Estimated by a model fitted to DFT

At the surrogate HSE06 level, the Ag_Si-N_i complex in diamond cubic Si [Fd-3m] (remark: shallow levels aren't counted) shows a ε(+1/0) measured down from the conduction band edge of 0.93 eV.

At the estimated HSE06 level, Cd on the Ga sublattice in the first coordination shell of the Te_N substitutional defect in wurtzite GaN [P63mc] (remark: shallow levels aren't counted) shows a +2/+1 level below the conduction band minimum of 2.88 eV.

According to estimated HSE06, Mo substituting for Al as a nearest neighbour of a single Se atom replacing O in θ-Al2O3 (remark: shallow levels aren't counted) has a distance of the -1/-2 level below the conduction band of 0.22 eV.

At the ML-estimated HSE06 level, a Mo_Zr substitution next to a Te_O substitution in monoclinic ZrO2 (remark: shallow levels aren't counted) shows a CBM-referenced depth of ε(+4/+2) of 3.84 eV.

At the ML-estimated HSE06 level, In on Ge's site next to Zn on Ge's site in germanium (remark: shallow levels aren't counted) shows a -2/-3 thermodynamic level below the CBM of 0.14 eV.

At the surrogate HSE06 level, the nearest-neighbour configuration of the Ba-on-Hf substitution and substitutional Y on the Zr site in HfZrO4 [Pc] (an ordered alloy) (remark: shallow levels aren't counted) shows a charge transition level (+1/0) below the conduction band minimum of 4.94 eV.

According to ML-HSE06, an interstitial F atom and the C-on-O substitution on neighbouring sites in monoclinic Ga2O3 (remark: shallow levels aren't counted) has a +1/0 transition level relative to the CBM (downward) of 1.42 eV.

According to surrogate HSE06, a nearest-neighbor pair of iron replacing a hafnium atom and carbon in place of one oxygen atom in monoclinic HfO2 (remark: shallow levels aren't counted) has a distance of the +5/+4 level below the conduction band of 4.04 eV.

According to ML-predicted HSE06, a nearest-neighbor pair of Nb in place of one C atom and Mg in place of one C atom in 3C-SiC (remark: shallow levels aren't counted) has a ε(+1/0) measured down from the conduction band edge of 0.98 eV.

At the estimated HSE06 level, interstitial N beside an extra, interstitial Be atom in β-Si3N4 (remark: shallow levels aren't counted) shows a -1/-3 thermodynamic level below the CBM of 0.64 eV.

At the ML-estimated HSE06 level, a complex of a single B atom replacing In and substitutional Be on the In site at nearest-neighbour separation in zinc-blende InP (remark: shallow levels aren't counted) shows a depth of the +1/-1 level below the CBM of 1.28 eV.

According to ML-HSE06, La on Ge's site next to interstitial Co in rutile GeO2 (remark: shallow levels aren't counted) has a +1/0 transition level relative to the CBM (downward) of 0.93 eV.

According to surrogate HSE06, the nearest-neighbour pair of Sb occupying one Al site and the Fe_Al substitutional defect in wurtzite AlN (remark: shallow levels aren't counted) has an energy of the 0/-1 transition below the conduction band bottom of 1.52 eV.

According to ML-HSE06, an empty As lattice site with substitutional Ga on the As site as its nearest neighbour in zinc-blende AlAs (remark: shallow levels aren't counted) has a transition level below conduction band (0/-1) of 0.95 eV.

At the ML-predicted HSE06 level, B occupying one La site next to a single Al atom replacing La in hexagonal La2O3 (remark: shallow levels aren't counted) shows a -3/-4 level below the conduction band minimum of 0.14 eV.

At the estimated HSE06 level, B on Mg's site next to S on O's site in MgO [Fm-3m] (remark: shallow levels aren't counted) shows a +1/0 thermodynamic level below the CBM of 0.78 eV.